These calculated values have been blurred a little, so none is exact.

Using approximate DFT-HSE06, we find that the (1+/1−) transition level below the conduction band for a copper–tin defect pair (Cu_{i}–Sn_{Hf}) in monoclinic hafnium(IV) oxide (No. 14) is 1.4 eV.
We consider interstitial hydrogen at the interface of germanium grown on (001)-oriented Si0.25Ge0.75 (areal density 1.59 × 10¹⁴ cm⁻²) (remark: the alloy is an ordered stand-in), for which the approximate DFT-r2SCAN energy of segregation to the interface from within Si0.25Ge0.75 is 0.1 eV.
At the approximate DFT-HSE06 level, the E_b for Al_{Hf}¹⁺ + Al_{Hf}¹⁺ ⇌ (Al_{Hf}–Al_{Hf})²⁺ (positive = bound) for an aluminum–aluminum defect pair (Al_{Hf}–Al_{Hf}) in monoclinic hafnium(IV) oxide (remark: the host may rearrange around Al_Hf–Al_Hf(+2); a lower state of Al_Hf–Al_Hf(+2) may be missing; the host may rearrange around Al_Hf(+1)) is about 2.0 eV.
Going by approximate DFT-HSE06, the E_b for neutral pair from neutral constituents (positive = bound) for a germanium–aluminum defect pair (Ge_{In}–Al_{In}) in cubic diindium trioxide should be -0.1 eV.
The predicted conduction band offset of FeSi with respect to GeTe for the FeSi (100)/cubic GeTe (100) interface, using approximate r2SCAN+rVV10 with HSE06 band edges, is about 0.43 eV.
We report the approximate r2SCAN with hybrid band edges conduction band offset of Al0.7Pr0.3O1.5 with respect to 4H-SiC for the 4H-SiC–a-Al0.7Pr0.3O1.5 interface (remark: a learned potential made the glass; this method failed a lab check: barrier for electrons; 4f levels left out) as 0.76 eV.
In the case of S migration by the interstitial mechanism in HfSiO4 (I41/amd, zircon-type, charge +2), the activation barrier for 3D migration (upper bound) from approximate DFT-r2SCAN is 1.8 eV.
If approximate r2SCAN+rVV10 with HSE06 band edges is used for a bilayer with SnSb2Te4 on top of Bi2Te2S (remark: unreliable, as it has next to no gap), the resulting conduction band offset of SnSb2Te4 with respect to Bi2Te2S is 0.45 eV.
Q: What is the approximate DFT-HSE06 migration barrier along [0 0 1] for La migration by the vacancy mechanism in ZrO2 (P21/c, monoclinic, on Zr's site, paired with a vacancy of Zr, charge -5)? A: 3.00 eV.
What does approximate r2SCAN+rVV10 with HSE06 band edges give for the valence band offset of PtSe2 with respect to WSeTe of a bilayer with WSeTe on top of PtSe2 (remark: this method failed a lab check: barrier for holes)? about -1.29 eV.
In the approximate DFT-HSE06 description of a vacancy–oxygen defect pair (V_{N}–O_{N}) in 2H-aluminium nitride, the E_b for neutral pair from neutral constituents (positive = bound) is about 1.41 eV.
